* AgCeRbS$_3$ in Cmcm: ML-r²SCAN+rVV10 Debye temperature θ$_D$ from the average phonon frequency 298 K
* LiCs$_2$PO$_4$ in Cmc2$_1$: ML-DFT-r2SCAN Debye temperature θ$_D$ from the average phonon frequency 727 K
* BaAgF5 in Immm: ML-DFT-r2SCAN Debye temperature θ$_D$ from the average phonon frequency 434 K
* AuSrF in R$\bar{3}$m: ML-DFT-r2SCAN Debye temperature θ$_D$ from the average phonon frequency 256 K
* CsSnSO$_4$F in Pnna: ML-DFT-r2SCAN Debye temperature θ$_D$ from the average phonon frequency 715 K
* MnCo$_2$Si in Fm$\bar{3}$m: ML-DFT-r2SCAN Debye temperature θ$_D$ from the average phonon frequency 502 K
* Mg$_2$NH in Fd$\bar{3}$m: ML-DFT-r2SCAN Debye temperature θ$_D$ from the average phonon frequency 973 K
* CdTl$_2$GeTe$_4$ in I$\bar{4}$2m: ML-r²SCAN+rVV10 Debye temperature θ$_D$ from the average phonon frequency 169 K
* CaAgSb in P63mc: ML-r²SCAN+rVV10 Debye temperature θ$_D$ from the average phonon frequency 231 K
* ZnV$_2$AlMn$_4$TaO$_{14}$ in P$\bar{1}$: ML-r²SCAN+U Debye temperature θ$_D$ from the average phonon frequency 700 K
* CaNiF5 in C2/c: ML-DFT-r2SCAN Debye temperature θ$_D$ from the average phonon frequency 545 K
* CrAl$_2$BaO$_6$ in P1: ML-r²SCAN+U Debye temperature θ$_D$ from the average phonon frequency 788 K
* MnNb$_2$Si$_2$ in C2/m: ML-DFT-r2SCAN Debye temperature θ$_D$ from the average phonon frequency 496 K
* Cu$_3$Co$_2$Sb$_4$ in P6$_3$/mmc: ML-DFT-r2SCAN Debye temperature θ$_D$ from the average phonon frequency 273 K
* CoCaSrF$_4$ in P2$_1$/c: ML-r²SCAN+U Debye temperature θ$_D$ from the average phonon frequency 416 K
* nickel(II) molybdate (NiMoO$_4$) in C2/m: ML-r²SCAN+U Debye temperature θ$_D$ from the average phonon frequency 748 K
* Sb$_2$Te$_2$O in R3m: ML-r²SCAN+rVV10 Debye temperature θ$_D$ from the average phonon frequency 254 K
* ordered Ca$_3$As$_{0.5}$P$_{1.5}$ in R3: ML-r²SCAN+rVV10 Debye temperature θ$_D$ from the average phonon frequency 347 K
* Ga$_2$HgSe$_2$ in P$\bar{6}$m2: ML-r²SCAN+rVV10 Debye temperature θ$_D$ from the average phonon frequency 263 K
* Ba4CoCl2O12 in C2/c: ML-r²SCAN+U Debye temperature θ$_D$ from the average phonon frequency 695 K
* NbMnSe$_4$S in Pm: ML-r²SCAN+rVV10 Debye temperature θ$_D$ from the average phonon frequency 334 K
* Ba4CoTc2O12 in R-3m: ML-r²SCAN+U Debye temperature θ$_D$ from the average phonon frequency 594 K
* Ba3Nb2CoMoO12 in P1: ML-r²SCAN+U Debye temperature θ$_D$ from the average phonon frequency 614 K
* ZnGaON in Pca2$_1$: ML-r²SCAN+rVV10 Debye temperature θ$_D$ from the average phonon frequency 707 K